These calculated values have been blurred a little, so none is exact

We ran approximate HSE06 on the (Cl_C + C_Si) complex in 4H-silicon carbide in P6₃mc (remark: C_Si–Cl_C(-1) can rearrange into a lower defect; C_Si–Cl_C can rearrange into a lower defect) and found that its binding energy of the complex (positive means attraction) for EF at the CBM is 2.68 eV.

When the (F_O + Al_Hf) complex in ordered Hf₀.₅Zr₀.₅O₂ in Pc (alloy with ordered site occupancy) is calculated with approximate HSE06, the binding energy of the complex (positive means attraction) for Al_Hf× + F_O• -> (Al_Hf-F_O)• is -0.04 eV.

When the (V_Ga + Si_Sb) complex in zinc-blende gallium antimonide in F4̄3m is calculated with approximate HSE06 (remark: Si_Sb–v_Ga can rearrange into a lower defect), the binding energy of the complex (positive means attraction) for Si_Sb′ + V_Ga′ + h⁺ -> (Si_Sb-V_Ga)′ is -0.47 eV.

We ran approximate HSE06 on the (V_O + C_O) complex in baddeleyite-type hafnia and found that its binding energy of the complex (positive means attraction) for C_O′′ + V_O× -> (C_O-V_O)′′ is 0.25 eV.

When the (V_O + In_Sn) complex in romarchite (tin monoxide) is calculated with approximate HSE06, the binding energy of the complex (positive means attraction) for In_Sn′ + V_O•• -> (In_Sn-V_O)• is 1.19 eV.

When the (Si_B + C_As) complex in cubic boron arsenide is calculated with approximate HSE06, the binding energy of the complex (positive means attraction) for neutral defects is 3.35 eV.

When the (V_O + N_O) complex in anatase titanium dioxide in I4₁/amd is calculated with approximate HSE06 (remark: N_O–v_O(+1) is lower with its parts further apart; a level of N_O–v_O may be missing), the binding energy of the complex (positive means attraction) for neutral defects is 2 eV.

When the (V_La + Zr_La) complex in hexagonal lanthana in P3̄m1 is calculated with approximate HSE06 (remark: the host may rearrange around Zr_La–v_La(-4); Zr_La–v_La(-4) may not be converged), the binding energy of the complex (positive means attraction) for Zr_La′ + V_La′′′ -> (Zr_La-V_La)′′′′ is 0.14 eV.

We ran approximate HSE06 on Sb on Si's site next to interstitial Cl in diamond cubic Si in Fd-3m and found that its binding energy of the complex (positive means attraction) for EF at the CBM is 0.45 eV.

When B on Ga's site next to Ca on Ga's site in wurtzite GaN in P63mc is calculated with approximate HSE06, the binding energy of the complex (positive means attraction) for B_Ga× + Ca_Ga× -> (B_Ga-Ca_Ga)× is 0.7 eV.

When the (N_O + Mg_Al) complex in rhombohedral LAO in R3̄c is calculated with approximate HSE06 (remark: Mg_Al–N_O(0) is lower with its parts further apart), the binding energy of the complex (positive means attraction) for neutral defects is 0.81 eV.

We ran approximate HSE06 on the (Mg_Ga + Hf_Ga) complex in β-gallium(III) oxide in C2/m and found that its binding energy of the complex (positive means attraction) for Hf_Ga• + Mg_Ga× -> (Hf_Ga-Mg_Ga)• is 0.52 eV.

When the (Zn_Ga + W_In) complex in InGaZnO₄ (IGZO) in P2/m (alloy with ordered site occupancy) is calculated with approximate HSE06, the binding energy of the complex (positive means attraction) for W_In• + Zn_Ga′ -> (W_In-Zn_Ga)× is 0.1 eV.

We ran approximate HSE06 on the (Sn_C + Be_C) complex in cubic diamond (carbon) and found that its binding energy of the complex (positive means attraction) for Be_C′ + Sn_C× -> (Be_C-Sn_C)′ is 2.21 eV.

We ran approximate HSE06 on the (V_Y + V_O) complex in cubic yttria in Ia3̄ (remark: the host may rearrange around v_O–v_Y(+2)) and found that its binding energy of the complex (positive means attraction) for V_O•• + V_Y× -> (V_O-V_Y)•• is 1.59 eV.

When the (F_O + F_O) complex in monoclinic zirconium dioxide in P2₁/c is calculated with approximate HSE06, the binding energy of the complex (positive means attraction) for F_O• + F_O• -> (F_O-F_O)•• is -0.46 eV.

We ran approximate HSE06 on a vacancy of S next to interstitial H in 2H-MoS2 in P63/mmc and found that its binding energy of the complex (positive means attraction) for neutral defects is 2.3 eV.

We ran approximate HSE06 on the (V_O + V_Al) complex in θ-aluminum oxide in C2/m (remark: v_Al(-3) may not be converged) and found that its binding energy of the complex (positive means attraction) for V_Al′′′ + V_O• -> (V_Al-V_O)′′ is 2.99 eV.

When the (V_O + Al_Si) complex in α-quartz silica in P3₂21 is calculated with approximate HSE06, the binding energy of the complex (positive means attraction) for Al_Si′ + V_O•• -> (Al_Si-V_O)• is 3 eV.

When O on P's site next to a vacancy of In in zinc-blende InP in F-43m is calculated with approximate HSE06 (remark: O_P–v_In(+2) can rearrange into a lower defect; O_P–v_In can rearrange into a lower defect; the host may rearrange around O_P–v_In(+2); v_In(0) can rearrange into a lower defect; the host may rearrange around v_In(0); v_In can rearrange into a lower defect), the binding energy of the complex (positive means attraction) for O_P• + V_In× + h⁺ -> (O_P-V_In)•• is 1.79 eV.

When the (Hᵢ + N_As) complex in zinc-blende gallium arsenide in F4̄3m is calculated with approximate HSE06, the binding energy of the complex (positive means attraction) for neutral defects is 1.85 eV.

When the (V_Zn + V_Zn) complex in zinc-blende ZnTe is calculated with approximate HSE06 (remark: the host may rearrange around v_Zn–v_Zn(0); v_Zn–v_Zn can rearrange into a lower defect), the binding energy of the complex (positive means attraction) for EF at the VBM is 1.12 eV.

We ran approximate HSE06 on the (Mg_Al + B_Al) complex in wurtzite aluminum nitride and found that its binding energy of the complex (positive means attraction) for B_Al× + Mg_Al× -> (B_Al-Mg_Al)× is 0.3 eV.

When the (Si_In + Ga_In) complex in bixbyite indium(III) oxide in Ia3̄ is calculated with approximate HSE06, the binding energy of the complex (positive means attraction) for Fermi level at the host's own trapped hole's level is 0.45 eV.

We ran approximate HSE06 on a vacancy of Ge next to interstitial H in α-quartz GeO2 in P3121 (remark: v_Ge–H_i can rearrange into a lower defect; v_Ge can rearrange into a lower defect) and found that its binding energy of the complex (positive means attraction) for V_Ge′′ + Hᵢ• -> (V_Ge-Hᵢ)′ is 2.6 eV.

When the (Hᵢ + Be_Ga) complex in CuAu-I ordered In₀.₅Ga₀.₅As in P4̄m2 (alloy with ordered site occupancy) is calculated with approximate HSE06, the binding energy of the complex (positive means attraction) for neutral defects is 1.27 eV.

We ran approximate HSE06 on the (N_Se + Mo_W) complex in 2H-tungsten diselenide and found that its binding energy of the complex (positive means attraction) for Mo_W× + N_Se′ -> (Mo_W-N_Se)′ is 0.49 eV.

When the (Hᵢ + V_O) complex in hafnon (hafnium silicate) is calculated with approximate HSE06, the binding energy of the complex (positive means attraction) for V_O′′ + Hᵢ′ -> (V_O-Hᵢ)′′′ is 0.38 eV.

We ran approximate HSE06 on the (Mg_Zn + Al_Zn) complex in wurtzite zinc oxide in P6₃mc and found that its binding energy of the complex (positive means attraction) for neutral defects is 0.01 eV.

When the (Ti_Si + Mg_Si) complex in beta-silicon nitride is calculated with approximate HSE06, the binding energy of the complex (positive means attraction) for Mg_Si× + Ti_Si× -> (Mg_Si-Ti_Si)× is 0.41 eV.

We ran approximate HSE06 on the (V_O + Fe_Ti) complex in tetragonal STO in I4/mcm (remark: sensitive to the host's soft mode; the perfect host can distort, which the reference lacks) and found that its binding energy of the complex (positive means attraction) for Fe_Ti′ + V_O•• -> (Fe_Ti-V_O)• is -0.32 eV.

When the (P_Ge + As_Si) complex in zinc-blende Si₀.₅Ge₀.₅ in F4̄3m (alloy with ordered site occupancy) is calculated with approximate HSE06 (remark: As_Si–P_Ge can rearrange into a lower defect), the binding energy of the complex (positive means attraction) for EF at midgap is -0.44 eV.